| crystal | space group | system | functional | remark | result |
|---|---|---|---|---|---|
| a-Si0.57Ta0.43O2.215 | - | - | ML-r²SCAN+rVV10 | a learned potential made the glass | density 4.54 g/cm³ |
| C9H7FN2S2 | P-1 | - | ML-r²SCAN+rVV10 | - | predicted band gap 2.46 eV |
| film of Mo(110) on BeO(11−20) | - | - | ML-r²SCAN+rVV10 with HSE06 band edges | - | electron barrier 4.96 eV |
| InSb4Te3 | Pm-3m | - | ML-r²SCAN+rVV10 | - | shear modulus 17.6 GPa |
| hexagonal MoS2(0001) contacted by hexagonal Ti3Se4(10-10) | - | - | ML-r²SCAN+rVV10 with HSE06 band edges | this method failed a lab check | electron barrier 0.46 eV |
| body-centered tetragonal indium | - | dilute solid solution of tungsten | ML-r2SCAN | - | heat of solution from its element 3.10 eV |
| Cu3Si | Pmmn | - | ML-r2SCAN | - | shear modulus 64 GPa |
| GaMn4Ti | P-1 | Ti–Ga antisite pair, charge: 0 | ML-r2SCAN | - | energy to exchange two nearby atoms 0.49 eV |
| CdSiAs2 (cadmium silicon arsenide) | Pca2_1 | (0 1 1)-oriented surface | ML-r2SCAN | - | ionization potential 5.13 eV |
| AuCd3 | Cmcm | - | ML-r2SCAN | - | resistivity at 300 K 7.2 μΩ cm |
| Cl7Rb2Sr2Tl | Cm | - | ML-HSE06 | - | predicted band gap 5.51 eV |
| β-Al0.75Ga1.25O3/β-AlGaO3 on β-Al0.75In0.25GaO3(001) | - | - | an ML model of a dielectric-dependent hybrid with spin–orbit coupling | this method failed a lab check | hole barrier from the first layer into the second 0.06 eV |
| As3In5MgSb2 | P2_1/m | - | ML-r²SCAN+rVV10 | - | plasma frequency 1.09 eV |
| a-Ga0.08Si0.05As0.38Te0.14S0.35 | - | - | ML-r²SCAN+D3 | a learned potential made the glass | formation energy -0.17 eV/atom |
| Mo3Ca/SiO2 | - | - | ML-r2SCAN | a learned potential made the glass; this method failed a lab check | effective work function 3.08 eV |
| Ba2LaZn | P6_3/mmc | - | ML-r²SCAN+rVV10 | - | plasma frequency 2.01 eV |
| TlAgCd2S4 | Pmn21 | - | ML-HSE06 | - | predicted band gap 1.27 eV |
| Te3SeS2O6 | C2/m | - | ML-r²SCAN+rVV10 | - | formation energy -0.72 eV/atom |
| AgCl6CsMo | P312 | - | ML-r²SCAN+rVV10 | - | predicted band gap 0.25 eV |
| SrZrO3/LaAl0.75Lu0.25O3 on NdGaO3(001) | - | - | an ML model of a dielectric-dependent hybrid with spin–orbit coupling | this method failed a lab check | hole barrier from the first layer into the second -0.65 eV |
| O10H9AuBrNTe | P-1 | - | ML-r²SCAN+rVV10 | - | formation energy -0.73 eV/atom |
| CaHfPd2 | P4/mmm | - | ML-r2SCAN | - | predicted band gap 0.00 eV |
| As in Mo at 450 K | - | - | ML-r2SCAN | - | free energy of segregation to grain boundaries -1.28 eV |
| (1 0 0)-oriented Pd13Tc3 surface | Amm2 | - | ML-r2SCAN | - | surface energy 1.74 J/m2 |
| (11-22)-oriented Ir2Ti3W surface | P-3m1 | - | an ML model of the study of adsorption in HSE06 (starting from r²SCAN's structures) | - | adsorption energy of H by HSE06 -1.20 eV |
| a-YGeAlOxNy (Y:Ge:Al = 52:39:9, O:N = 73:27) | - | - | ML-HSE06 | a learned potential made the glass | predicted gap with tail states 3.92 eV |
| Sc3P2Te | P4/mmm | - | ML-r2SCAN | - | bulk modulus 89 GPa |
| cubic In2O3(100) contacted by hexagonal TaB2(10-12) | - | - | ML-r²SCAN+rVV10 with HSE06 band edges | this method failed a lab check | electron barrier -0.39 eV |
| Fm-3m NiSi2(110) on P-4m2 Si3Ge(112) [diamond structure (110)] | - | - | ML-r²SCAN+rVV10 with HSE06 band edges | this method failed a lab check | electron barrier 0.32 eV |
| Sc5Si3 on Si(110), with segregated Au | - | - | ML-r2SCAN | - | interface energy 0.38 J/m² |
| GaSb/Ga0.375In0.625Sb interface, pseudomorphic on GaSb(001) | - | - | ML-HSE06 with spin–orbit coupling | this method failed a lab check | electron barrier from the first layer into the second -0.17 eV |
| a-Ga0.16Te0.26Se0.58 | - | - | ML-r²SCAN+rVV10 | a learned potential made the glass | Young's modulus 20.2 GPa |